Estimates for ideal, clean interfaces

{"formula": "YScO3 (110) on top of Ca3Ti2O7 (110)", "xc": "ML-predicted r2SCAN+rVV10", "work of separation [J/m²]": 2.17}
{"formula": "Gd2BiO2 (001) on top of cubic CsPbBr3 (100)", "xc": "ML-predicted r2SCAN+rVV10", "remark": "this method failed a lab check: work of separation", "work of separation [J/m²]": 1.57}
{"formula": "PtCoO2 (01-12) on top of KAs (010)", "xc": "ML-predicted r2SCAN+rVV10", "remark": "this method failed a lab check: work of separation", "work of separation [J/m²]": 0.65}
{"formula": "PtGe2 (110) on top of SrHfO3 (001)", "xc": "ML-predicted r2SCAN+rVV10", "remark": "this method failed a lab check: work of separation", "work of separation [J/m²]": 1.28}
{"formula": "Fm-3m Yb(100) on I4/mmm TiGa3(112)", "xc": "ML-predicted r2SCAN+rVV10", "work of separation [J/m²]": 2.14}
{"formula": "MoP2 (010) on top of ZrN (100)", "xc": "ML-predicted r2SCAN+rVV10", "work of separation [J/m²]": 1.85}
{"formula": "Pm-3m TbZn(100) on Pm-3m FeNi3(111)", "xc": "ML-predicted r2SCAN+rVV10", "work of separation [J/m²]": 3.75}
{"formula": "Ti2InN (0001) on top of KLaO2 (0001)", "xc": "ML-predicted r2SCAN+rVV10", "remark": "this method failed a lab check: work of separation", "work of separation [J/m²]": 0.49}
{"formula": "BaNb7O9 (001) on top of MoN (10-10)", "xc": "ML-predicted r2SCAN+rVV10", "work of separation [J/m²]": 1.92}
{"formula": "I4/mmm Pt2Si(101) on I41/amd YPO4(100)", "xc": "ML-predicted r2SCAN+rVV10", "remark": "this method failed a lab check: work of separation", "work of separation [J/m²]": 0.64}
{"formula": "Cu3Al (001) on top of hexagonal Co (0001)", "xc": "ML-predicted r2SCAN+rVV10", "work of separation [J/m²]": 3.78}
{"formula": "LaTe (100) on top of fcc Co (110)", "xc": "ML-predicted r2SCAN+rVV10", "work of separation [J/m²]": 2.03}
{"formula": "CoGa3 (100) on top of MnO2 (100)", "xc": "ML-predicted r2SCAN+rVV10", "remark": "this method failed a lab check: work of separation", "work of separation [J/m²]": 2.04}
{"formula": "Cu (111) on top of NdHg (100)", "xc": "ML-predicted r2SCAN+rVV10", "work of separation [J/m²]": 2.47}
{"formula": "Hf (10-10) on top of NiSb (10-10)", "xc": "ML-predicted r2SCAN+rVV10", "work of separation [J/m²]": 3.36}
{"formula": "CuTe (001) on top of HgCdO2 (100)", "xc": "ML-predicted r2SCAN+rVV10", "remark": "this method failed a lab check: work of separation", "work of separation [J/m²]": 0.4}